Estimates for ideal, clean interfaces

film of WC(11-20) on Sm(0001); ML-r²SCAN+rVV10; work of separation W<sub>sep</sub> 3.6 J m-2
Cmcm V2B3(010) on C2/m TiO(201); ML-r²SCAN+rVV10; work of separation W<sub>sep</sub> 3.9 J m-2